Machine-learning estimates for possibly hypothetical materials (not calculations).

crystal	symmetry	case	functional	result
Cr(110)–rutile-type SnO₂(100) interface	-	-	ML-r2SCAN+rVV10 with HSE06 band edges	electron barrier -0.5 eV
orthorhombic intermetallic DyNiSn₄	Cmmm, orthorhombic	(1 3 0) facet	ML-RPBE	adsorption energy of OH by RPBE -1.0 eV